These calculated values have been blurred a little, so none is exact

Within approximate r2SCAN, the interstitial S atom [+2] in TiO2 (anatase) is found to have a migration enthalpy (in all three dimensions) of 1.1 eV.
Within approximate r2SCAN, Ru in interstitial configuration in the +2 charge state in GeO2 (P3121) (α-quartz, unpaired electrons: 2) (remark: If the spin changes on the way, to 4 unpaired electrons, the barrier in r2SCAN could be as low as 0.44 eV; If the spin changes on the way, to 4 unpaired electrons, the barrier in HSE06 could be as low as 0.42 eV) is found to have an activation energy for migration (along [0 0 1]) of 0.77 eV.